# Learned estimates of DFT results for materials that may not exist (not first-principles results)

With ML-HSE, we obtain for the (001) surface of C18H11BF5NO (P-1) (from the bulk band edges) an ionization energy of 6.13 eV. Calculations on the neutral Ti vacancy (V_Ti) in titanium diboride (#59) (Ti-rich) with ML-r²SCAN yield a defect formation energy of 5.05 eV. Calculations on an AgZn/Cd2SeTe(001) Schottky junction with ML-r2SCAN with HSE06 band edges (remark: this method failed a lab check) yield an electron barrier of 0.01 eV. Calculations on ZnF5 (#62) with ML-r2SCAN+U+rVV10 yield a mean electron mass of 3.3 m_e. Calculations on amorphous Ge8P15Se34Te43 with ML-r2SCAN+rVV10 (remark: a learned potential made the glass) yield a density of 4.76 g/cm³. Calculations on CsCaPS4 (#62) with ML-r2SCAN+rVV10 yield a mean electron mass of 0.85 m_e. Calculations on a (100)-oriented W3PoTe12O48 surface (#1) with ML-r²SCAN yield a surface energy of 1.15 J/m2. With ML-r²SCAN, we obtain for Al8Zn15Fe5SnGe3 (#156) a plasma frequency of 2.68 eV. With ML-RPBE, we obtain for the (001) surface of Y2C2Te (I41/amd) an adsorption energy of O by RPBE of -0.73 eV. Calculations on yttrium-site manganese in X1-Y2SiO5 with ML-r2SCAN with HSE06 band edges (remark: further charges may be stable) yield a transition level above valence band (+1/0) of 1.63 eV. Calculations on the Ag(111)–γ-LiAlO2-type LiAlO2(100) interface with ML-r2SCAN+rVV10 with HSE06 band edges yield an electron barrier of 2.54 eV. Calculations on a cubic GaSb(110)/orthorhombic BaH2(100) stack with ML-r2SCAN+rVV10 (remark: this method failed a lab check) yield a work of separation of 0.92 J/m². Calculations on crystalline MgMoN2 on amorphous ZrO2 with ML-r²SCAN (remark: a learned potential made the glass) yield a unrelaxed work of separation of 2.29 J/m². With ML-r²SCAN, we obtain for CoTc2O8 (#164) (temperature: 300) a mean lattice thermal conductivity with one isotope of each element at 300 K by the Boltzmann equation in r2SCAN of 2.20 W/(m K). With ML-r2SCAN and r2SCAN+rVV10, we obtain for LiAl3V2S8 (Imm2) a static permittivity of 12.9. Calculations on amorphous Zr82B18 oxynitride with 39% N with ML-r2SCAN with HSE06's shift (remark: a learned potential made the glass; this method failed a lab check) yield an estimated Tauc gap of 3.31 eV. With ML-r²SCAN, we obtain for amorphous Al0.64Si0.27Mg0.09O1.59 (remark: a learned potential made the glass) a formation energy of -3.04 eV/atom. Calculations on amorphous Si0.66Ta0.34OxNy (N/(N+O) = 0.21) with ML-r²SCAN (remark: a learned potential made the glass) yield a formation energy of -2.44 eV/atom. With ML-RPBE, we obtain for a (111)-oriented FePt3 surface (#221) an adsorption energy of OH by RPBE of 0.41 eV. With ML-r2SCAN with HSE06 band edges, we obtain for a ZrRu2/Si(111) Schottky junction (remark: this method failed a lab check) an electron barrier of 0.42 eV. With ML-HSE, we obtain for ordered CdIn0.8Ga1.2Te4 (#113) an electronic permittivity of 8.2. Calculations on Y12Zn5Bi (#71) with ML-r²SCAN yield an estimated band gap of 0.00 eV. With ML-r²SCAN, we obtain for Sc6SnP2S3 (#12) a phonon-limited resistivity at 300 K of 27.7 μΩ cm. Calculations on Pt(111) on LiCl(110) (rock salt structure) with ML-r2SCAN+rVV10 with HSE06 band edges yield an electron barrier of 4.67 eV. With ML-r²SCAN, we obtain for amorphous Si0.64Al0.27La0.09OxNy (N/(N+O) = 0.22) (remark: a learned potential made the glass) an estimated gap with tail states of 3.47 eV. Calculations on Hf2Ir5Pt (#55) with ML-r²SCAN yield a plasma frequency of 4.67 eV. With ML-r2SCAN+rVV10, we obtain for Ca2LaIr (Cmcm) an estimated band gap of 0.00 eV. With ML-r²SCAN, we obtain for a (21-31)-oriented SrAu2Y3 surface (#191) a work function of 2.97 eV. Calculations on La3ScNi12Rh4O24 (#2) with ML-r²SCAN (remark: without LO-TO splitting) yield a top optical phonon of 643 cm-1. With ML-r2SCAN+rVV10, we obtain for amorphous Si0.7Zr0.19Al0.11O1.945 (remark: a learned potential made the glass) a Young's modulus of 71 GPa. Calculations on ZrSiTe/ML BiOBr with ML-r2SCAN+rVV10 yield a unrelaxed work of separation of 0.21 J/m². With ML-r2SCAN+rVV10, we obtain for a rhombohedral NaHoS2(10-14)/tetragonal Sr2TiO4(110) stack (remark: this method failed a lab check) a work of separation of 0.97 J/m².